Properties predicted by machine learning for real and hypothetical materials (not calculations)

ML-r²SCAN run on LaNiGa7 (Cmcm) finished: spin polarisation of current = 8 %
ML-r²SCAN run on CeCu5Sn (Pnma, orthorhombic) finished: spin polarisation of current = -27 %
ML-r²SCAN run on ZrMn7Si (P4mm, tetragonal) finished: spin polarisation of current = -4 %
ML-r²SCAN run on V6CoRu5 (Immm, orthorhombic) finished: spin polarisation of current = 14 %
ML-r²SCAN run on OsNi2Cu6 (Pmm2, orthorhombic) finished: spin polarisation of current = 15 %
ML-r²SCAN run on La7Zn6Si4Ni20 (P4/mmm, tetragonal) finished: spin polarisation of current = 10 %
ML-r²SCAN run on Ta2FePtV2Cu2 (Pmn21, orthorhombic) finished: spin polarisation of current = -5 %
ML-r²SCAN run on MnAg15 (P-6m2, hexagonal) finished: spin polarisation of current = 25 %
ML-r²SCAN run on MnCu5 (Amm2) finished: spin polarisation of current = 44 %
ML-r²SCAN run on Ge2CoTi3 (P63/mmc, hexagonal) finished: spin polarisation of current = 7 %
ML-r²SCAN run on VPt5Al (P4/mmm, tetragonal) finished: spin polarisation of current = 8 %
ML-r²SCAN run on InRuP (P-62m, hexagonal) finished: spin polarisation of current = 11 %